Estimated by a model fitted to DFT

crystal & space group & case & method & result \\
\hline
HfO2 & Pca21 & interstitially diffusing N with charge -1, polar orthorhombic & ML-r2SCAN & migration enthalpy 0.91 eV \\
wurtzite AlN & - & Re in interstitial configuration with charge 0 & ML-predicted r2SCAN & long-range migration barrier 1.46 eV \\
GeO2 & P3121 & Cr(i) carrying total charge +1, α-quartz & ML-predicted HSE06 & migration barrier 0.3 eV \\
α-quartz SiO2 & - & interstitial Pt atom in the +1 charge state & ML-r2SCAN & migration barrier 0.6 eV \\
Cu2O & Pn-3m & interstitial Mo atom in charge state +4, cuprite & surrogate r2SCAN & migration barrier 1.14 eV \\
CaF2 & - & Hf substituting Ca and migrating via a Ca vacancy with charge -2, fluorite-type & ML-HSE06 & migration barrier 2.48 eV \\
Sc2O3 & - & C interstitial in the 0 charge state, bixbyite & ML-r2SCAN & energy barrier for diffusion (excluding formation) 2.15 eV \\
ZnSe & - & Mo_Zn + V_Zn complex carrying total charge +2, zinc-blende & ML-predicted HSE06 & migration barrier 1.92 eV \\
SnO2 & P42/mnm & migration of interstitial W, rutile, charge +2 & ML-predicted r2SCAN & migration barrier 1.38 eV \\
W & - & Na_W–V_W complex, bcc & ML-predicted r2SCAN & migration barrier 2.07 eV \\
ZrO2 & - & Ta on interstitial sites carrying total charge 0, monoclinic & estimated r2SCAN & migration barrier 2.56 eV \\
TiO2 & - & Mo in interstitial configuration with charge +6, anatase & surrogate r2SCAN & diffusion barrier 2.22 eV \\
BeO & P63mc & diffusing Br interstitials in the +3 charge state, wurtzite & ML-estimated r2SCAN & kinetic barrier to long-range diffusion 2.66 eV \\
zinc-blende CdTe & - & S interstitial, q = 0 & surrogate HSE06 & long-range migration barrier 0.72 eV \\
ZrSiO4 & - & interstitial As with charge -1, zircon-type & estimated r2SCAN & activation energy for migration 0.55 eV \\
silicon & - & Au interstitial in charge state 0 & estimated r2SCAN & activation energy for migration 0.25 eV \\
BAs & F-43m & H(i), q = -1, zinc-blende & ML-predicted HSE06 & migration enthalpy 1.09 eV \\
Al2O3 & C2/m & Cr migration by the interstitial mechanism, θ-phase, charge +2 & surrogate r2SCAN & migration barrier 0.77 eV \\
wurtzite GaN & - & interstitial Mn atoms carrying total charge 0 & surrogate r2SCAN & rate-limiting migration barrier 0.93 eV \\
In2O3 & - & W on interstitial sites in charge state +2, bixbyite & estimated HSE06 & migration barrier 1.65 eV \\
Si3N4 & P63/m & mobile interstitial Ta carrying total charge +3, β-phase & surrogate r2SCAN & rate-limiting migration barrier 0.99 eV \\
tetragonal SrTiO3 & - & interstitial Se atoms, q = 0 & ML-predicted HSE06 & energy barrier for diffusion (excluding formation) 1.29 eV \\
SiC & - & C-site Ta with an adjacent C vacancy with charge -1, 3C & surrogate HSE06 & migration barrier 5.14 eV \\
InP & F-43m & tungsten migration by the interstitial mechanism, zinc-blende, charge +3 & ML-predicted r2SCAN & long-range migration barrier 1.61 eV \\